ML estimates for known or invented materials

With ML-r2SCAN, we obtain for TiHgGa2Te4(001) (space group No. 111) a surface energy γ of 0.11 J/m².